According to ML-r²SCAN with HSE06's shift, amorphous Sb11P17Zr72 (remark: a learned potential made the glass; this method failed a lab check) has a predicted Tauc-plot optical bandgap of 2.8 eV.

At the ML-r²SCAN with HSE06's shift level, Ge0.35As0.33S0.32 glass (remark: a learned potential made the glass; this method failed a lab check) shows a predicted Tauc-plot optical bandgap of 0.9 eV.

According to ML-r²SCAN with HSE06's shift, Si0.26Se0.17S0.57 glass (remark: a learned potential made the glass; this method failed a lab check) has a predicted Tauc-plot optical bandgap of 2.7 eV.

According to ML-r²SCAN with HSE06's shift, amorphous B50Si28Al22 oxide (remark: a learned potential made the glass; this method failed a lab check) has a predicted Tauc-plot optical bandgap of 7.3 eV.

According to ML-r²SCAN with HSE06's shift, Pb–In glass (70 at.% Pb and 30 at.% In) (remark: a learned potential made the glass; this method failed a lab check) has a predicted Tauc-plot optical bandgap of 1.1 eV.

According to ML-r²SCAN with HSE06's shift, amorphous Ga9In7Se84 (remark: a learned potential made the glass; this method failed a lab check) has a predicted Tauc-plot optical bandgap of 1.3 eV.

At the ML-r²SCAN with HSE06's shift level, Zr0.94Si0.06O2 glass (remark: a learned potential made the glass; this method failed a lab check) shows a predicted Tauc-plot optical bandgap of 5.1 eV.

According to ML-r²SCAN with HSE06's shift, Si0.6La0.34Mg0.06O1.77 glass (remark: a learned potential made the glass; this method failed a lab check) has a predicted Tauc-plot optical bandgap of 6.5 eV.

At the ML-r²SCAN with HSE06's shift level, Hf0.41Mg0.33Al0.26O1.54 glass (remark: a learned potential made the glass; this method failed a lab check) shows a predicted Tauc-plot optical bandgap of 5.7 eV.

At the ML-r²SCAN with HSE06's shift level, amorphous Mg90Nb10 oxide (remark: a learned potential made the glass; this method failed a lab check) shows a predicted Tauc-plot optical bandgap of 4.4 eV.

At the ML-r²SCAN with HSE06's shift level, Hf0.49La0.27Ti0.24O1.865 glass (remark: a learned potential made the glass; this method failed a lab check) shows a predicted Tauc-plot optical bandgap of 4.5 eV.

According to ML-r²SCAN with HSE06's shift, Ge0.32Sb0.26Te0.42 glass (remark: a learned potential made the glass; this method failed a lab check) has a predicted Tauc-plot optical bandgap of 0.4 eV.